RbSr2Se2S [P321] / ML-hybrid DFT (HSE06) / predicted energy gap 1.8 eV
amorphous La2O3/HfO2-doped ZrO2 (5.3 mol% La2O3 and 4.2 mol% HfO2) / ML-r2SCAN with HSE06's shift (remark: a learned potential made the glass; this method failed a lab check) / predicted optical gap E_opt from Tauc extrapolation 5.1 eV
crystalline Hf3SnN4/a-Al2O3 gate stack / ML-DFT (r2SCAN) (remark: a learned potential made the glass) / ideal work of separation with unrelaxed surfaces 1.1 J/m2
a-Se73As16Ga11 / ML-hybrid DFT (HSE06) (remark: a learned potential made the glass) / predicted gap without tail states 2.0 eV
(CH3F)2(Cl2) [C2/m], V_F / ML-r2SCAN with HSE06 band edges (remark: further charges may be stable) / trap level Et − Ev (0/-) 4.8 eV
MgGaRhO4 [Imma] / ML-DD-r2SCANH with spin-orbit coupling / predicted energy gap 3.7 eV
NaLiCd2Al2F12 [P321] / ML-r2SCAN+rVV10 / formation energy -3.3 eV atom⁻¹
SrIn2P2(0001)/RbTbSe2(10-14) heterojunction / ML-r2SCAN+rVV10 with HSE06 band edges (remark: 4f levels left out) / valence band offset of SrIn2P2 with respect to RbTbSe2 1.5 eV
TiGa3/BeTe(001) / ML-DFT (r2SCAN) / interfacial energy σ 1.0 J/m2
BaSnGe [Imma], (0 0 1) surface plane / ML-DFT (r2SCAN) / E_vac − EF 3.0 eV
KBiS2(10-14)/SrTiO3(100) heterojunction / ML-r2SCAN+rVV10 with HSE06 band edges / valence band offset of KBiS2 with respect to SrTiO3 1.4 eV
amorphous Fe70Si12Co11Mg7 oxide / ML-r2SCAN+rVV10 (remark: a learned potential made the glass) / formation energy per atom (E_form) -2.2 eV atom⁻¹
YOs2Si2 [I4/mmm] / ML-DFT (r2SCAN) / Drude plasma frequency 4.8 eV
a-Al2O3-ZrO2-Nb2O5-MgO (molar ratio 24:45.2:13:17.8) / ML-r2SCAN+rVV10 (remark: a learned potential made the glass) / E-modulus 127 GPa
K3AlAs2 [P-1], C_As / ML-hybrid DFT (HSE06) (remark: further charges may be stable) / trap level Et − Ev (+/0) 0.3 eV
ordered FeGa0.5Al0.5 [Fm-3m], (1 1 1) surface plane / ML-DFT (r2SCAN) / E_vac − EF 4.3 eV